Rough figures, taken from calculations and perturbed at random

Q: What does approximate HSE06 give for Sc on the Si site beside Mg replacing a Si atom in 4H-SiC?
A: The binding energy (Fermi level at the valence band's top) is 0.13 eV.

Q: What does approximate HSE06 give for phosphorus in place of one indium atom beside a phosphorus atom occupying an indium site in ZB InP?
A: The binding energy (positive if they attract) (P_In(+1) + P_In(+1) → P_In–P_In(+2)) is 1.43 eV.

Q: What does approximate HSE06 give for Hf on Si's site next to a vacancy of N in β-Si3N4?
A: The (+1/0) level measured from the valence band maximum is 2.33 eV.

Q: What does approximate HSE06 give for B on Ga's site next to Se on As's site in zinc-blende GaAs in F-43m?
A: The binding energy of the neutral pair is -0.25 eV.

Task: estimate the approximate HSE06 result for a nearest-neighbor pair of a Sc vacancy and Al in place of one Sc atom in bixbyite Sc2O3.
Answer: binding energy evaluated at the conduction band's bottom -0.24 eV

Task: estimate the approximate HSE06 result for C at an O site paired with a Ga_In substitution in bixbyite In2O3.
Answer: transition level above valence band (+3/+2) 2.33 eV

Task: estimate the approximate HSE06 result for the Mn_Ga-Sn_Ga complex in wurtzite GaN.
Answer: position of the +1/0 level above the VBM 1.46 eV

Q: What does approximate HSE06 give for a complex of Si occupying one Ga site and a vacant Zn site at nearest-neighbour separation in InGaZnO4 in P2/m (an ordered alloy) (remark: the host may rearrange around Si_Ga–v_Zn(+2); a lower state of Si_Ga–v_Zn(+2) may be missing)?
A: The energy of the +2/-1 transition above the valence band top is 1.07 eV.

Task: estimate the approximate HSE06 result for a Mg_Al substitution next to nitrogen on the oxygen site in alpha-Al2O3 in R-3c (remark: Mg_Al–N_O(+4) can rearrange into a lower defect; Mg_Al–N_O(+4) may not be converged).
Answer: binding energy of the complex formed via Mg_Al(+1) + N_O(+3) → Mg_Al–N_O(+4) 1.72 eV

Task: estimate the approximate HSE06 result for the B-on-Al substitution paired with one Ga atom in place of a host Al atom at nearest-neighbour distance in 2H-AlN.
Answer: binding energy (positive if they attract) (Fermi level at mid-gap) -0.25 eV

Task: estimate the approximate HSE06 result for a complex of substitutional Li on the Mg sublattice and N on the O site in rock-salt MgO.
Answer: +3/0 level relative to the VBM 1.29 eV

Task: estimate the approximate HSE06 result for interstitial Li adjacent to S at a site normally held by O in monoclinic HfO2 (remark: a level of S_O–Li_i may be missing).
Answer: binding energy (positive if they attract) (S_O(+2) + Li_i(+1) → S_O–Li_i(+3)) 0.09 eV

Task: estimate the approximate HSE06 result for C atom at an interstitial site in the -2 charge state in BeO (wurtzite).
Answer: energy barrier for diffusion (excluding formation) (in all three dimensions) 1.32 eV

Task: estimate the approximate HSE06 result for C on the Si site next to a N atom occupying an O site in alpha-quartz SiO2.
Answer: neutral complex dissociation energy 0.41 eV

Q: What does approximate HSE06 give for the Be_B-V_N complex in bulk hexagonal BN?
A: The ε(0/-1) referenced to the valence band edge is 4.34 eV.

Task: estimate the approximate r2SCAN result for diffusing Fe interstitials with charge 0 in Si (diamond-cubic, unpaired electrons: 2).
Answer: diffusion barrier (in all three dimensions) 1.02 eV